ML estimates for real and hypothetical materials:

Compound, Functional, Result
VIr on AlSb(110), ML-r²SCAN, γ_int 0.76 J/m²
ML BiOCl supported on Ir(100), ML-r2SCAN+rVV10, unrelaxed work of separation W_sep 0.69 J/m²